{"formula": "cubic LaCu3Co4O12", "sg": "Im-3", "xc": "ML-r²SCAN+U", "static dielectric constant κ": 14.4}
{"formula": "trigonal V2Sb4MoO12", "sg": "P-3", "xc": "ML-r²SCAN+U and HSE06", "static dielectric constant κ": 13.9}
{"formula": "orthorhombic Fe24Ta2O41", "sg": "P222", "xc": "ML-r2SCAN", "static dielectric constant κ": 21.5}
{"formula": "orthorhombic Ag2CuF4", "sg": "Cmce", "xc": "ML-r²SCAN and HSE06", "static dielectric constant κ": 9.0}
{"formula": "rhombohedral YCl3 (yttrium(III) chloride)", "sg": "R-3", "xc": "ML-r²SCAN and r²SCAN+rVV10", "static dielectric constant κ": 5.53}
{"formula": "LiDySe2", "sg": "R-3m", "xc": "ML-r2SCAN", "static dielectric constant κ": 19.5}
{"formula": "rhombohedral K4ZnI6", "sg": "R-3c", "xc": "ML-r²SCAN and r²SCAN+rVV10", "static dielectric constant κ": 6.8}
{"formula": "defect chalcopyrite magnesium gallium selenide", "xc": "ML-r²SCAN and r²SCAN+rVV10", "static dielectric constant κ": 8.6}
{"formula": "monoclinic Li2PtO3 (lithium platinate)", "sg": "C2/m", "xc": "ML-r²SCANh", "static dielectric constant κ": 15.7}
{"formula": "InGeSiP", "sg": "Pmc21", "xc": "ML-r²SCAN+rVV10", "static dielectric constant κ": 13.5}
{"formula": "BiSc(BO3)2", "sg": "R-3", "xc": "ML-PBE0", "static dielectric constant κ": 20.8}
{"formula": "Li18Ta17ReO36", "sg": "Amm2", "xc": "ML-r²SCAN+U and HSE06", "static dielectric constant κ": 14.7}
{"formula": "CaPb3Te4", "sg": "Cmmm", "xc": "ML-r2SCAN", "static dielectric constant κ": 97}
{"formula": "monoclinic TiNb2MoO10", "sg": "P2/m", "xc": "ML-r2SCAN", "static dielectric constant κ": 60.2}
{"formula": "monoclinic Mg2Zn2CdHg4Te9", "sg": "Cm", "xc": "ML-HSEsol", "static dielectric constant κ": 12.8}
{"formula": "orthorhombic BaMg3PoSe3", "sg": "Cmce", "xc": "ML-r²SCAN and r²SCAN+rVV10", "static dielectric constant κ": 11.9}